Compound & Space group & Functional & Remark & Estimated band gap [eV] \\
\hline
orthorhombic GdErCu2O5 & Pccn, orthorhombic & ML-DFT-HSE06 & 4f levels left out & 3.11 \\
orthorhombic ordered AuSeBr0.5Cl0.5 & Pmm2, orthorhombic & ML-DFT-HSE06 & - & 0.71 \\